A fitted model's guesses for real and hypothetical materials (not simulated directly)

## C₁₅H₉Br₂NO₃ (P1̄)
ML-HSE06 results
predicted bandgap energy: 3.14 eV